Estimated by a model fitted to DFT

Fd-3m HfMo2 (110) with a Fm-3m VH2 (110) overlayer
functional: surrogate r2SCAN+rVV10
work of separation: 4.4 J/m²

Fm-3m CoSi2(110) on R-3m Sb2Te3(0001)
functional: surrogate r2SCAN+rVV10
remark: this method failed a lab check: work of separation
work of separation: 0.94 J/m²

Fd-3m YNi2 (110) with an Im-3m Fe (110) overlayer
functional: surrogate r2SCAN+rVV10
work of separation: 3.95 J/m²

P-42m AgIn5Se8 (001) with a P-6m2 WN (10-12) overlayer
functional: surrogate r2SCAN+rVV10
remark: this method failed a lab check: work of separation
work of separation: 2.29 J/m²

K(110) on Ta2C(0001) (anti-CdI2 structure)
functional: surrogate r2SCAN+rVV10
remark: this method has passed no lab check, and failed one on pairs that react
work of separation: 1.01 J/m²

Fm-3m Co2MnSi (111) with a P-31c Ti3O (0001) overlayer
functional: surrogate r2SCAN+rVV10
work of separation: 4.87 J/m²

I222 Ag2BaSnS4(001) on P43212 Y2Ge2O7(001)
functional: surrogate r2SCAN+rVV10
work of separation: 0.65 J/m²

P6/mmm AlB2 (0001) with an Im-3m Mo (111) overlayer
functional: surrogate r2SCAN+rVV10
work of separation: 4.25 J/m²

Pt-terminated PtCoO2 (0001) (delafossite type)–CuPd (110) interface
functional: surrogate r2SCAN+rVV10
remark: this method has passed no lab check, and failed one on pairs that react
work of separation: 4.88 J/m²

Pm-3m TiRu (111) with a P-3m1 HfTe2 (0001) overlayer
functional: surrogate r2SCAN+rVV10
work of separation: 1.66 J/m²

Fd-3m Ag2MoO4 (111) with a Fm-3m NiSi2 (111) overlayer
functional: surrogate r2SCAN+rVV10
remark: this method failed a lab check: work of separation
work of separation: 1.45 J/m²

Im-3m Fe (110) with a Pm-3m SrHg (111) overlayer
functional: surrogate r2SCAN+rVV10
work of separation: 2.19 J/m²